Output of a DFT surrogate for known or invented materials.

an ML model of the study of a defect (r2SCAN, against HSE06's band edges) gives a Co self-interstitial (Coᵢ) in CoAlO₃ in R3c, No. 161 (remark: further charges may be stable) a defect's formation energy in mid-gap, under the growth that favours it of 4.50 eV.

ML-r2SCAN with HSE06 band edges predicts that an O self-interstitial (Oᵢ) in GaVO₃ in Cmcm, No. 63 (Δμ at the growth limit of lowest defect ΔHf) (remark: further charges may be stable) has a formation energy with Fermi level in mid gap of 2.79 eV.

an ML model of the study of a defect (r2SCAN, against HSE06's band edges) predicts that Ni substituting for Hf (Ni_{Hf}) in ZnInGaHfN₄ in Pc, No. 7 (remark: further charges may be stable) has a defect's formation energy in mid-gap, under the growth that favours it of 3.83 eV.

an ML model of the study of a defect (r2SCAN+rVV10, against HSE06's band edges) gives an interstitial H atom (Hᵢ) in TaPdSb in F-43m, No. 216 (remark: further charges may be stable) a defect's formation energy in mid-gap, under the growth that favours it of 1.27 eV.